Rough figures, taken from calculations and perturbed at random.

With the approximate DFT (r2SCAN) functional, the association energy for (V(O)-H(i))′′′ formed from V(O)′′ + H(i)′ (> 0 is attractive) for the H-vacancy pair (H(i)–V(O)) in sapphire (aluminium oxide) works out to 0.61 eV.
The predicted metastable (+1/0) charge transition level above the VBM for the O-Si pair (O(i)–Si(Al)) in α-aluminium oxide (#167), using approximate DFT (r2SCAN), is about 3.68 eV.
For Sn hopping between interstitial positions in β-trisilicon tetranitride (net charge 0), the [0 0 1] migration barrier at the approximate hybrid DFT (HSE06) level of theory is about 0.07 eV.
For W solute in Pd at 600 K, the ΔG_seg at grain boundaries expected from approximate DFT (r2SCAN) is -0.16 eV.
For Mg hopping between interstitial positions in zinc monoxide (doubly positive), the migration energy for two-dimensional diffusion in the (0 0 1) plane at the approximate hybrid DFT (HSE06) level of theory is about 1.07 eV.
The metastable (+2/+1) charge transition level above the VBM that approximate hybrid DFT (HSE06) assigns to the Y-C pair (Y(Hf)–C(O)) in ferroelectric orthorhombic hafnium dioxide is 2.54 eV.
Modelling the crystalline Y/a-Al2O3 interface, with 2 O/nm² at the interface (remark: a learned potential made the glass) with approximate DFT (r2SCAN), one finds that the W_sep (unrelaxed) is 4.45 J/m2.
Property: [0 1 0] migration barrier; system: Mg hopping between interstitial positions in θ-aluminium oxide (doubly positive); approximate DFT (r2SCAN) value: 0.27 eV.
What does approximate hybrid DFT (HSE06) give for the association energy for Fermi level at the host's own trapped hole's level (> 0 is attractive) of the S-Lu pair (S(O)–Lu(Hf)) in monoclinic hafnium dioxide (remark: Lu_Hf–S_O(+7) may not be converged; S_O(+8) may not be converged; a level of Lu_Hf–S_O may be missing)? 1.8 eV.
